# Surrogate-model predictions for known or invented materials

B4 Ca1 O7 (space group Pmn2_1), substitutional germanium on the boron site, in the growth that favours it most by ML-r²SCAN with HSE06 band edges (remark: further charges may be stable) => formation energy ΔEf with the Fermi level at the center of the bandgap 3.2 eV
MgGeO3 (space group R-3c), Ge on Mg's site, in the growth that favours it most by ML-r²SCAN with HSE06 band edges (remark: further charges may be stable) => formation energy ΔEf with the Fermi level at the center of the bandgap -0.3 eV
Au1 Cu1 O4 Sc2 (space group P-6m2), substitutional nitrogen on the oxygen site by an ML model of the study of a defect (r²SCAN, against HSE06's band edges, with one trapped carrier's self-interaction removed) (remark: further charges may be stable) => defect formation energy (DFE) with EF at the center of the band gap, under defect-favoring growth conditions 3.7 eV
Bi2 Br1 O4 Sm1 (space group P4/mmm), substitutional tin on the bismuth site by an ML model of the study of a defect (r²SCAN, against HSE06's band edges) (remark: further charges may be stable) => defect formation energy (DFE) with EF at the center of the band gap, under defect-favoring growth conditions 1.2 eV
In1 Sb1 (space group P6_3mc), substitutional germanium on the antimony site by an ML model of the study of a defect (r²SCAN+rVV10, against HSE06's band edges) (remark: further charges may be stable) => defect formation energy (DFE) with EF at the center of the band gap, under defect-favoring growth conditions 0.3 eV
Na4GeO4 (space group P-1), C on O's site, in the growth that favours it most by ML-r²SCAN with HSE06 band edges (remark: further charges may be stable) => formation energy ΔEf with the Fermi level at the center of the bandgap 3.2 eV
Tm2O2Se (space group P-3m1), interstitial H by an ML model of the study of a defect (r²SCAN, against HSE06's band edges) (remark: further charges may be stable) => defect formation energy (DFE) with EF at the center of the band gap, under defect-favoring growth conditions 1.5 eV
Mg3Zn3Se4S2 (space group P3), Zn on Mg's site, in the growth that favours it most by ML-r²SCAN with HSE06 band edges (remark: further charges may be stable) => formation energy ΔEf with the Fermi level at the center of the bandgap 0.0 eV
Ba1 F4 Zn1 (space group Cmc2_1), zinc self-interstitial, in the growth that favours it most by ML-r²SCAN with HSE06 band edges (remark: further charges may be stable) => formation energy ΔEf with the Fermi level at the center of the bandgap 0.2 eV
Ba2 Cr1 O5 (space group C2/m), substitutional rubidium on the barium site by an ML model of the study of a defect (r²SCAN, against HSE06's band edges) (remark: further charges may be stable) => defect formation energy (DFE) with EF at the center of the band gap, under defect-favoring growth conditions 0.7 eV
Au2 F8 Zn1 (space group P2_1/c), interstitial boron atom, in the growth that favours it most by ML-r²SCAN with HSE06 band edges (remark: further charges may be stable) => formation energy ΔEf with the Fermi level at the center of the bandgap 3.2 eV
LaGaO3 (space group R-3c), Mg on La's site, in the growth that favours it most by ML-r²SCAN with HSE06 band edges (remark: further charges may be stable) => formation energy ΔEf with the Fermi level at the center of the bandgap 1.2 eV
Ba1 Te1 (space group P6_3/mmc), substitutional holmium on the barium site by an ML model of the study of a defect (r²SCAN+rVV10, against HSE06's band edges) (remark: further charges may be stable) => defect formation energy (DFE) with EF at the center of the band gap, under defect-favoring growth conditions -0.1 eV
O4 Sr1 Y2 (space group Pnma), substitutional platinum on the strontium site, in the growth that favours it most by ML-r²SCAN with HSE06 band edges (remark: further charges may be stable) => formation energy ΔEf with the Fermi level at the center of the bandgap 1.9 eV
Ba1 In2 La2 O7 (space group P4_2/mnm), substitutional magnesium on the lanthanum site, in the growth that favours it most by ML-r²SCAN with HSE06 band edges (remark: further charges may be stable) => formation energy ΔEf with the Fermi level at the center of the bandgap 0.9 eV
Al1 Ca1 In1 S4 (space group Pnma), vacant aluminum site, in the growth that favours it most by ML-r²SCAN with HSE06 band edges (remark: further charges may be stable) => formation energy ΔEf with the Fermi level at the center of the bandgap 2.3 eV
Bi4 Se7 Si1 (space group P-3m1), interstitial sodium atom by an ML model of the study of a defect (r²SCAN+rVV10, against HSE06's band edges) (remark: further charges may be stable) => defect formation energy (DFE) with EF at the center of the band gap, under defect-favoring growth conditions 0.1 eV
Hf1 Lu2 O5 (space group Cmcm), interstitial hydrogen atom, in the growth that favours it most by ML-r²SCAN with HSE06 band edges (remark: further charges may be stable) => formation energy ΔEf with the Fermi level at the center of the bandgap 0.9 eV
Cd1 Cl4 Li2 (space group Imma), interstitial hydrogen atom by an ML model of the study of a defect (r²SCAN, against HSE06's band edges) (remark: further charges may be stable) => defect formation energy (DFE) with EF at the center of the band gap, under defect-favoring growth conditions 1.4 eV
O2 Po1 (space group Fm-3m), interstitial hydrogen atom, in the growth that favours it most by ML-r²SCAN with HSE06 band edges (remark: further charges may be stable) => formation energy ΔEf with the Fermi level at the center of the bandgap 0.2 eV
Hf1 O2 (space group P2_1/c), substitutional manganese on the hafnium site, in the growth that favours it most by ML-r²SCAN with HSE06 band edges (remark: further charges may be stable) => formation energy ΔEf with the Fermi level at the center of the bandgap 0.9 eV
Hf1 O7 V2 (space group Pa-3), substitutional gallium on the hafnium site, in the growth that favours it most by ML-r²SCAN with HSE06 band edges (remark: further charges may be stable) => formation energy ΔEf with the Fermi level at the center of the bandgap 1.4 eV
Cd1 P2 (space group I4_122), substitutional silicon on the phosphorus site, in the growth that favours it most by ML-r²SCAN with HSE06 band edges (remark: further charges may be stable) => formation energy ΔEf with the Fermi level at the center of the bandgap 1.5 eV